Estimates from a network trained on simulations:

We ran ML-DFT-r2SCAN on ScMoN3 (P21/m) and found that its total (electronic + ionic) dielectric constant is 22.
We ran ML-DFT-HSE06 on Ca3La4ZnO10 (P21) and found that its total (electronic + ionic) dielectric constant is 27.
When ScRe3N6 (P63/m) is calculated with ML-r²SCAN and HSE06, the total (electronic + ionic) dielectric constant is 19.
We ran ML-DFT-r2SCAN on La2SiMoO8 (P2/c) and found that its total (electronic + ionic) dielectric constant is 17.